Estimates, from a fitted model

# ML-estimated work function [eV]; ML-estimated characteristic Debye temperature [K]
Ga1 Nd3 Te7 Zn1 | 4.87, 194
S1 Si6 | 4.78, 511
ZrO1.5Se0.5 | 4.73, 449
La0.29Sr0.71B6 | 2.53, 823
NaBa2 | 2.46, 114
SnH5CN2Cl3 | 5.00, 200
Pt0.1Ir0.9 | 5.42, 364
Se9 Sn4 | 5.30, 181
Sm0.15Pr0.85B5.87 | 2.99, 671
Rb2AgTiF6 | 4.30, 242
Ir0.7Os0.3 | 5.53, 434
Bi1.9Sb0.1Te1.85Se1.15 | 5.08, 167
La1 Si6 [#221] | 4.15, 440
Mn3C0.92N0.08 | 4.01, 491
Bi2Te2Se0.8S0.2 | 5.07, 164
Br1 La1 Te1 | 4.41, 201
Mn3 Ti1 | 4.10, 439
Tb0.98Ho0.02 | 2.99, 173
B2 Co2 Dy1 Ge1 | 4.10, 472
Ba1 O6 | 4.87, 221
H8C2S2Br2N4O | 5.12, 210
Li0.98Ca0.02 [#166] | 2.91, 318
As2 Na1 Os2 | 2.36, 240
Cr3 V1 | 4.59, 568